KNb0.75Ta0.25O3/PbHfO3 heterojunction, coherently strained to (001)-oriented SrTiO3 by an ML model of a dielectric-dependent hybrid with spin–orbit coupling (remark: this method failed a lab check) → VBO (KTa0.25Nb0.75O3 relative to PbHfO3) -0.92 eV
Tl2Si2O7 (P21/c) by ML-PBE0 → E_form -1.84 eV atom⁻¹
cubic ZrMo3 (Fm-3m), (110) facet by ML-RPBE → RPBE-calculated carbon adsorption energy ΔE_C* 0.78 eV
Mg(0001) contact to ML GeS by ML-r2SCAN+rVV10 with HSE06 band edges (remark: this method failed a lab check) → n-type Schottky barrier 0.69 eV
orthorhombic Ac2BiTe (Pmmn), (001) facet by ML-r²SCAN → work function Φ 2.58 eV
3C-elemental silver, single sulfur impurity atom by ML-r²SCAN → dissolution energy from the elemental solute 0.40 eV
tetragonal VRu3B4 (P-4m2) by ML-r²SCAN → K0 312 GPa
Si(111) with an YB2 overlayer, with segregated Ti by ML-r²SCAN → specific interfacial energy 0.45 J m-2